Rough figures, taken from calculations and perturbed at random

Crystal	Case	Method	Remark	Association energy for V_Si⁻² + V_Si⁻¹ → (V_Si-V_Si)⁻³ (positive if bound) [eV]
4H-SiC	silicon divacancy	approximate hybrid DFT (HSE06)	v_Si–v_Si(-3) can rearrange into a lower defect; the host may rearrange around v_Si–v_Si(-3); v_Si can rearrange into a lower defect	-0.54